Compound  Theory  Remark  Young's modulus (Y) [GPa]
amorphous Zr0.4Ta0.27B0.33  ML-r²SCAN  a learned potential made the glass; the modulus is about 15% above a fully relaxed glass's  149